Estimates for ideal, clean interfaces

Crystal	Method	Remark	W$_{sep}$ [J/m^2]
film of tetragonal Ba$_{2}$OTe(001) on ferroelectric orthorhombic HfO$_{2}$(100)	ML-predicted r2SCAN+rVV10	-	0.88
film of MAX-phase Ti$_{2}$GaN(0001) on CsCl-type TbZn(111)	ML-predicted r2SCAN+rVV10	-	3.33
Pnnm CrB4(100) on I4/mmm Ca2ZnN2(001)	ML-predicted r2SCAN+rVV10	this method failed a lab check: work of separation	2.51
film of rock-salt NaH(100) on tetragonal Dy$_{2}$O$_{2}$Te(101)	ML-predicted r2SCAN+rVV10	-	0.45